Properties predicted by machine learning for possibly hypothetical materials

ML-r2SCAN+rVV10 run on BaLaAu4Bi2 in R-3m finished: interband ε2 (1.25 eV) = 28
ML-r²SCAN run on Mg3Au2Ir2 in P-1 finished: highest plasma frequency = 4.9 eV
ML-r²SCAN run on Lu₂Sc₄Se₅Si in C2/m finished: volume = 22 Å³ per atom
ML-r2SCAN+rVV10 run on MnS₂Sn in P2₁/m finished: volume = 21 Å³ per atom
ML-r2SCAN+rVV10 run on CoLa₆S₅ in C2/m finished: mean sound speed = 2.9 km/s
ML-r²SCAN run on ClMnO₂P in P2₁/m, at 300 K finished: frequency below which heat is carried (50%) = 52 cm-1
ML-r²SCAN run on Al₂Si₆Ti in C222 finished: sunlight absorbed by an opaque piece = 42 %
ML-r²SCAN run on GeSb₂Se₂Si in Cmmm finished: reflectance (633 nm) = 52 %